Surrogate-model predictions

At the estimated r2SCAN+rVV10 level, a tetragonal TiH2(101)/tetragonal La2O2Te(101) junction (remark: this method failed a lab check: work of separation) shows a work of interfacial separation of 0.5 J m⁻². According to estimated r2SCAN+rVV10, a cubic Cu(111)/rhombohedral CaPtF6(11-20) junction (remark: this method failed a lab check: work of separation) has a work of interfacial separation of 0.99 J m⁻². According to estimated r2SCAN+rVV10, an orthorhombic YSi(111)/trigonal MgBe2N2(10-11) junction (remark: this method failed a lab check: work of separation) has a work of interfacial separation of 0.8 J m⁻². At the estimated r2SCAN+rVV10 level, a rhombohedral TlErS2(0001)/cubic Ge(111) junction shows a work of interfacial separation of 0.57 J m⁻².